Calculated results with some random noise added

1. wurtzite AlN, complex formed by a Ca atom occupying an Al lattice site and an Al-site vacancy: approximate HSE (remark: the host may rearrange around Ca_Al–v_Al(0); Ca_Al–v_Al can rearrange into a lower defect; v_Al can rearrange into a lower defect) association energy (energy cost of separating the pair) for neutral defects 1.85 eV
2. cubic Y2O3, complex formed by a Ge atom occupying an Y lattice site and a Hf atom occupying an Y lattice site: approximate HSE (remark: some electrons of Ge_Y(-2) may be the host's own) association energy (energy cost of separating the pair) for Ge_Y′′ + Hf_Y^• -> (Ge_Y–Hf_Y)′ 0.64 eV